1. NaSb5Rh6O17 (#19): ML-DFT-r2SCAN hole effective mass 5.2 m_0
2. amorphous 32.2Al2O3·63SiO2·4.8Y2O3: ML-DFT-r2SCAN (remark: a learned potential made the glass) formation energy per atom -3.06 eV/atom